Machine-learning estimates, not calculations

Compound & Symmetry & Case & Method & Result \\
\hline
InGaZnO4 & P2/m & interstitial Be next to interstitial O, an ordered alloy & ML-estimated DFT-HSE06 & binding energy E$_{b}$ for E$_{F}$ = E$_{v}$ + E$_{g}$/2 (energy cost of separating the pair) 0.25 eV \\
HfSiO$_{4}$ & I4$_{1}$/amd & La replacing Si complexed with Mo replacing Si (La$_{Si}$–Mo$_{Si}$) & ML-DFT-HSE06 & binding energy E$_{b}$ for La$_{Si}$ (q = -1) + Mo$_{Si}$ (q = +2) -> (La$_{Si}$–Mo$_{Si}$) (q = +1) (energy cost of separating the pair) 0.81 eV \\
wurtzite GaN & P63mc & Br on N's site next to a vacancy of N & ML-predicted DFT-HSE06 & binding energy E$_{b}$ for n-type limit, E$_{F}$ = E$_{c}$ (energy cost of separating the pair) 1.28 eV \\
polar orthorhombic HfO$_{2}$ & Pca2$_{1}$ & N replacing O complexed with an O monovacancy (N$_{O}$–V$_{O}$) & ML-estimated DFT-HSE06 & binding energy E$_{b}$ for E$_{F}$ = E$_{v}$ + E$_{g}$/2 (energy cost of separating the pair) 0.77 eV \\
bixbyite In$_{2}$O$_{3}$ & - & Mg replacing In complexed with Na at an interstitial site (Mg$_{In}$–Na$_{i}$) & ML-DFT-HSE06 & binding energy E$_{b}$ for Mg$_{In}$ (q = -1) + Na$_{i}$ (q = +1) -> (Mg$_{In}$–Na$_{i}$) (q = 0) (energy cost of separating the pair) 0.65 eV \\
AlN & - & Sc replacing Al complexed with W replacing Al (Sc$_{Al}$–W$_{Al}$) & ML-predicted DFT-HSE06 & binding energy E$_{b}$ for E$_{F}$ = E$_{v}$ + E$_{g}$/2 (energy cost of separating the pair) 0.13 eV \\
beta-Ga2O3 & C2/m & Sn on Ga's site next to W on Ga's site & surrogate DFT-HSE06 & binding energy E$_{b}$ for n-type limit, E$_{F}$ = E$_{c}$ (energy cost of separating the pair) -0.06 eV \\
rutile GeO2 & P42/mnm & Nb on Ge's site next to a vacancy of O & ML-DFT-HSE06 & binding energy E$_{b}$ for Nb$_{Ge}$ (q = +1) + V$_{O}$ (q = 0) -> (Nb$_{Ge}$–V$_{O}$) (q = +1) (energy cost of separating the pair) 0.25 eV \\
C-type Sc$_{2}$O$_{3}$ & - & F replacing O complexed with S replacing O (F$_{O}$–S$_{O}$) & surrogate DFT-HSE06 & binding energy E$_{b}$ for n-type limit, E$_{F}$ = E$_{c}$ (energy cost of separating the pair) 0.45 eV \\
wurtzite BeO & - & C replacing Be complexed with Ti replacing Be (C$_{Be}$–Ti$_{Be}$) & ML-predicted DFT-HSE06 & binding energy E$_{b}$ for C$_{Be}$ (q = 0) + Ti$_{Be}$ (q = 0) -> (C$_{Be}$–Ti$_{Be}$) (q = 0) (energy cost of separating the pair) 1.48 eV \\
h-BN & P63/mmc & C on B's site next to Fe on B's site & estimated DFT-HSE06 & binding energy E$_{b}$ for C$_{B}$ (q = +1) + Fe$_{B}$ (q = 0) -> (C$_{B}$–Fe$_{B}$) (q = +1) (energy cost of separating the pair) 0.44 eV \\
low quartz (SiO$_{2}$) & - & Lu replacing Si complexed with Y replacing Si (Lu$_{Si}$–Y$_{Si}$) & ML-estimated DFT-HSE06 & binding energy E$_{b}$ for Lu$_{Si}$ (q = 0) + Y$_{Si}$ (q = 0) -> (Lu$_{Si}$–Y$_{Si}$) (q = 0) (energy cost of separating the pair) 1.16 eV \\
sapphire (Al$_{2}$O$_{3}$) & - & Li replacing Al complexed with H at an interstitial site (Li$_{Al}$–H$_{i}$) & estimated DFT-HSE06 & binding energy E$_{b}$ for Li$_{Al}$ (q = +1) + H$_{i}$ (q = +1) -> (Li$_{Al}$–H$_{i}$) (q = +2) (energy cost of separating the pair) 0.62 eV \\
4H-SiC & P6$_{3}$mc & O replacing Si complexed with Sc replacing Si (O$_{Si}$–Sc$_{Si}$) & surrogate DFT-HSE06 & binding energy E$_{b}$ for O$_{Si}$ (q = +2) + Sc$_{Si}$ (q = -1) -> (O$_{Si}$–Sc$_{Si}$) (q = +1) (energy cost of separating the pair) 1.66 eV \\
HfZrO$_{4}$ & Pc & Ca replacing Zr complexed with an O monovacancy (Ca$_{Zr}$–V$_{O}$), compositionally ordered alloy & surrogate DFT-HSE06 & binding energy E$_{b}$ for Ca$_{Zr}$ (q = -2) + V$_{O}$ (q = +2) -> (Ca$_{Zr}$–V$_{O}$) (q = 0) (energy cost of separating the pair) 1.41 eV \\
zinc-blende SiGe & - & In replacing Si complexed with O replacing Ge (In$_{Si}$–O$_{Ge}$), compositionally ordered alloy & ML-DFT-HSE06 & binding energy E$_{b}$ for E$_{F}$ = E$_{v}$ + E$_{g}$/2 (energy cost of separating the pair) 1.41 eV \\
c-BAs & - & Ba replacing B complexed with Be replacing B (Ba$_{B}$–Be$_{B}$) & surrogate DFT-HSE06 & binding energy E$_{b}$ for Ba$_{B}$ (q = +1) + Be$_{B}$ (q = -1) -> (Ba$_{B}$–Be$_{B}$) (q = 0) (energy cost of separating the pair) 0.72 eV \\
ZnO & - & Ga replacing Zn complexed with F at an interstitial site (Ga$_{Zn}$–F$_{i}$) & ML-DFT-HSE06 & binding energy E$_{b}$ for Ga$_{Zn}$ (q = +1) + F$_{i}$ (q = -1) -> (Ga$_{Zn}$–F$_{i}$) (q = 0) (energy cost of separating the pair) 0.64 eV \\
MgO & - & B replacing Mg complexed with In replacing Mg (B$_{Mg}$–In$_{Mg}$) & surrogate DFT-HSE06 & binding energy E$_{b}$ for E$_{F}$ = E$_{v}$ + E$_{g}$/2 (energy cost of separating the pair) -0.06 eV \\
CdTe & - & N replacing Te complexed with N replacing Te (N$_{Te}$–N$_{Te}$) & ML-estimated DFT-HSE06 & binding energy E$_{b}$ for N$_{Te}$ (q = -1) + N$_{Te}$ (q = -1) -> (N$_{Te}$–N$_{Te}$) (q = -2) (energy cost of separating the pair) -0.34 eV \\
sinoite (Si$_{2}$N$_{2}$O) & - & Ga replacing Si complexed with Co at an interstitial site (Ga$_{Si}$–Co$_{i}$) & ML-DFT-HSE06 & binding energy E$_{b}$ for Ga$_{Si}$ (q = -1) + Co$_{i}$ (q = -1) -> (Ga$_{Si}$–Co$_{i}$) (q = -2) (energy cost of separating the pair) -0.27 eV \\
Si & - & As substitutional complexed with a Pd substitutional (As$_{Si}$–Pd$_{Si}$) & ML-DFT-HSE06 & binding energy E$_{b}$ for As$_{Si}$ (q = +1) + Pd$_{Si}$ (q = 0) -> (As$_{Si}$–Pd$_{Si}$) (q = +1) (energy cost of separating the pair) 0.46 eV \\
β-Si3N4 & P63/m & Lu on Si's site next to Zr on Si's site & surrogate DFT-HSE06 & binding energy E$_{b}$ for neutral pair from neutral constituents (energy cost of separating the pair) 0.21 eV \\
diamond (C) & - & Te substitutional complexed with Li at an interstitial site (Te$_{C}$–Li$_{i}$) & ML-predicted DFT-HSE06 & binding energy E$_{b}$ for Te$_{C}$ (q = +2) + Li$_{i}$ (q = +1) -> (Te$_{C}$–Li$_{i}$) (q = +3) (energy cost of separating the pair) -1.61 eV \\
cubic Y2O3 & Ia-3 & P on Y's site next to Si on Y's site & ML-predicted DFT-HSE06 & binding energy E$_{b}$ for P$_{Y}$ (q = 0) + Si$_{Y}$ (q = +1) -> (P$_{Y}$–Si$_{Y}$) (q = +1) (energy cost of separating the pair) 1.3 eV \\
anatase (TiO$_{2}$) & - & Cl replacing O complexed with Li at an interstitial site (Cl$_{O}$–Li$_{i}$) & surrogate DFT-HSE06 & binding energy E$_{b}$ for Cl$_{O}$ (q = +1) + Li$_{i}$ (q = +1) -> (Cl$_{O}$–Li$_{i}$) (q = +2) (energy cost of separating the pair) -0.11 eV \\
monoclinic ZrO2 & P21/c & Ba on Zr's site next to interstitial Na & ML-DFT-HSE06 & binding energy E$_{b}$ for neutral pair from neutral constituents (energy cost of separating the pair) 3.88 eV \\
GaAs & - & Se replacing As complexed with Cu at an interstitial site (Se$_{As}$–Cu$_{i}$) & surrogate DFT-HSE06 & binding energy E$_{b}$ for n-type limit, E$_{F}$ = E$_{c}$ (energy cost of separating the pair) 0.58 eV \\
2H-WS$_{2}$ & P6$_{3}$/mmc & Li replacing W complexed with O at an interstitial site (Li$_{W}$–O$_{i}$) & ML-DFT-HSE06 & binding energy E$_{b}$ for Li$_{W}$ (q = -2) + O$_{i}$ (q = 0) -> (Li$_{W}$–O$_{i}$) (q = -2) (energy cost of separating the pair) 0.93 eV \\
tetragonal SrTiO3 & I4/mcm & Be on Sr's site next to Ga on Ti's site & ML-DFT-HSE06 & binding energy E$_{b}$ for Be$_{Sr}$ (q = +1) + Ga$_{Ti}$ (q = -1) -> (Be$_{Sr}$–Ga$_{Ti}$) (q = 0) (energy cost of separating the pair) 0.14 eV \\
ZnTe & - & S replacing Te complexed with Ti replacing Zn (S$_{Te}$–Ti$_{Zn}$) & ML-DFT-HSE06 & binding energy E$_{b}$ for p-type limit, E$_{F}$ = E$_{v}$ (energy cost of separating the pair) -0.01 eV \\
rhombohedral LaAlO3 & R-3c & P on Al's site next to S on O's site & ML-predicted DFT-HSE06 & binding energy E$_{b}$ for p-type limit, E$_{F}$ = E$_{v}$ (energy cost of separating the pair) -1.48 eV \\